Estimated by a model fitted to DFT

crystal & space group & system & functional & result \\
\hline
2H-AlN & - & Sn substituting for Al beside Nb replacing an Al atom & ML-HSE06 & binding energy (attraction positive) for Nb_Al(0) + Sn_Al(0) → Nb_Al–Sn_Al(0) 0.96 eV \\
SiGe, ordered as zinc blende (the real alloy is random) & - & nearest-neighbour pair of Be occupying one Si site and one Be atom in place of a host Si atom & estimated HSE06 & binding energy (Fermi level at the conduction band's bottom) -1.29 eV \\
In0.5Ga0.5As, with In and Ga in alternate (001) planes (the real alloy is mostly random) & - & C on In's site next to interstitial Na & estimated HSE06 & binding energy at E_F = the valence band's top -0.19 eV \\
cubic GaAs & - & Cl_i-Li_i complex & ML-HSE06 & pair binding energy (Cl_i(+1) + Li_i(+1) → Cl_i–Li_i(+2)) 0.01 eV \\
Cu2O & Pn-3m & complex of beryllium replacing a copper atom and a lithium interstitial & surrogate HSE06 & binding energy (positive if they attract) (between neutral defects) 0.85 eV \\
2H-WS2 & - & nearest-neighbour pair of Re on the W sublattice and a single I atom replacing S & estimated HSE06 & binding energy of the pair in charge state +1 -0.02 eV \\
rhombohedral LaAlO3 & - & N substituting for O and an interstitial C atom on neighbouring sites & ML-predicted HSE06 & binding energy with the Fermi level at mid-gap 1.61 eV \\
4H-SiC & - & nearest-neighbor pair of substitutional S on the Si sublattice and Au in place of one C atom & estimated HSE06 & binding energy with the Fermi level at mid-gap 2.76 eV \\
diamond cubic Si & Fd-3m & As_Si-Pd_Si pair & estimated HSE06 & binding energy of the complex formed via As_Si(+1) + Pd_Si(0) → As_Si–Pd_Si(+1) 0.46 eV \\
zinc-blende InP & F-43m & interstitial Mn in the first coordination shell of a vacancy left by a missing In atom & ML-HSE06 & energy lowering upon pairing, v_In(0) + Mn_i(+1) → v_In–Mn_i(+1) 2.01 eV \\
HfZrO4 & Pc & nearest-neighbor pair of a F interstitial and Zn replacing a Zr atom, an ordered alloy & ML-estimated HSE06 & binding energy of the pair in charge state -5 0.13 eV \\
zinc-blende CdTe & - & Mn on Cd's site next to interstitial C & estimated HSE06 & neutral binding energy 0.53 eV \\
ferroelectric orthorhombic HfO2 & - & complex of beryllium substituting for hafnium and lutetium in place of one hafnium atom & ML-predicted HSE06 & reaction energy gain for Be_Hf(0) + Lu_Hf(-1) → Be_Hf–Lu_Hf(-1) 0.87 eV \\
rutile SnO2 & - & nearest-neighbor pair of a carbon atom at an interstitial site and substitutional sodium on the tin sublattice & surrogate HSE06 & association energy for Na_Sn(-2) + C_i(+4) → Na_Sn–C_i(+2) 5 eV \\
corundum (Al2O3) & - & substitutional Ni on the Al sublattice beside As on the Al site & ML-estimated HSE06 & binding energy of the pair in charge state 0 0.72 eV \\
monoclinic ZrO2 & P21/c & C on O's site next to In on Zr's site & ML-HSE06 & complex binding energy with E_F at the conduction band's bottom -0.18 eV \\
α-quartz SiO2 & - & Cu interstitial paired with a K atom at an interstitial site & ML-estimated HSE06 & binding energy of the pair in charge state 0 1.93 eV \\
zinc-blende ZnS & F-43m & H at an interstitial site and N substituting for S side by side & ML-predicted HSE06 & energy gain upon N_S(-1) + H_i(+1) → N_S–H_i(0) 2.14 eV \\
2H-MoS2 & P63/mmc & Be_Mo-Se_S complex & ML-estimated HSE06 & binding energy at E_F = the valence band's top 0.29 eV \\
beta-Ga2O3 & C2/m & substitutional As on the O site and the Zn-on-Ga substitution side by side & ML-estimated HSE06 & binding energy (positive if they attract) (As_O(+1) + Zn_Ga(-1) → As_O–Zn_Ga(0)) 0.72 eV \\
InGaZnO4 & P2/m & nearest-neighbor pair of Mg substituting for Zn and substitutional Ag on the Ga sublattice, an ordered alloy & surrogate HSE06 & neutral complex dissociation energy 0.07 eV \\
C-type Sc2O3 & - & La substituting for Sc next to a N_O substitution & ML-predicted HSE06 & pair binding energy at total charge +2 0.27 eV \\
quartz-type GeO2 & - & 1NN complex of the Si-on-O substitution with Sr on the Ge sublattice & ML-HSE06 & complex binding energy for total charge -2 1.06 eV \\
wurtzite GaN & - & nearest-neighbor pair of an extra, interstitial Cr atom and F in place of one N atom & estimated HSE06 & defect-pair binding energy for F_N(+2) + Cr_i(+3) → F_N–Cr_i(+5) -2.42 eV \\
zinc-blende ZnSe & - & nearest-neighbour configuration of F on the Se sublattice and Si substituting for Se & ML-predicted HSE06 & binding energy (positive if they attract) (between neutral defects) 2.02 eV \\
hexagonal La2O3 & P-3m1 & substitutional nitrogen on the oxygen sublattice paired with silicon in place of one lanthanum atom & surrogate HSE06 & pair binding energy at total charge +8 0.95 eV \\
bixbyite Y2O3 & - & one W atom in place of a host Y atom adjacent to Ti at a site normally held by Y & ML-predicted HSE06 & reaction energy gain for Ti_Y(+1) + W_Y(+2) → Ti_Y–W_Y(+3) 0 eV \\
cubic diamond (C) & - & Be_i-Cl_i complex & estimated HSE06 & Fermi-level-dependent binding energy at the valence band's top -0.16 eV \\
fluorite CeO2 & - & P occupying one Ce site paired with In on the Ce sublattice at nearest-neighbour distance & estimated HSE06 & pair binding energy for a Fermi level at mid-gap 0.6 eV \\
tetragonal SnO & - & Sr on Sn's site next to interstitial C & estimated HSE06 & neutral complex dissociation energy 0.28 eV \\
wurtzite ZnO & - & Ni_Zn substitution beside an Ag_Zn substitution & ML-predicted HSE06 & binding energy (Fermi level at the conduction band's bottom) 0.13 eV \\
rutile (TiO2) & - & Ba on the Ti site next to an extra, interstitial Ni atom & surrogate HSE06 & binding energy of the -1 complex 0.23 eV \\